Surrogate-model predictions for known or invented materials.

Cu(111) on ZrSi(210) (FeB structure) | ML-r²SCAN+rVV10 (remark: this method failed a lab check) | separation work 2.94 J m⁻²